## Si21.8La8.5Mg6.7O63 glass
an ML model of a learned potential results
mass density: 3.48 g cm⁻³

## amorphous Ge72Ti28 oxynitride with 18% N
an ML model of a learned potential results
mass density: 3.79 g cm⁻³

## Si23.87Ta7.42Al0.97O67.74 glass
an ML model of a learned potential results
mass density: 3.30 g cm⁻³

## amorphous Sb81La12Al7 oxynitride with 9% N
an ML model of a learned potential results
mass density: 5.03 g cm⁻³

## Si29.9Mg5.4Y3.1O45.7N16 glass
an ML model of a learned potential results
mass density: 2.81 g cm⁻³

## Si25.3Ta8.4Al2.9O38N25.3 glass
an ML model of a learned potential results
mass density: 4.06 g cm⁻³

## amorphous As82Y18 oxide
an ML model of a learned potential results
mass density: 3.82 g cm⁻³

## amorphous Si82Al13Ti5 oxide
an ML model of a learned potential results
mass density: 2.22 g cm⁻³

## silicon-antimony-tellurium-sulfur glass (19 at.% Si, 17 at.% Sb, 8 at.% Te and 56 at.% S)
an ML model of a learned potential results
mass density: 2.92 g cm⁻³

## a-Si0.91Sc0.09O1.06N0.6
an ML model of a learned potential results
mass density: 2.68 g cm⁻³

## germanium-arsenic-sulfur glass (15 at.% Ge, 14 at.% As and 71 at.% S)
an ML model of a learned potential results
mass density: 2.50 g cm⁻³

## arsenic-tellurium-selenium glass (77 at.% As, 8 at.% Te and 15 at.% Se)
an ML model of a learned potential results
mass density: 4.66 g cm⁻³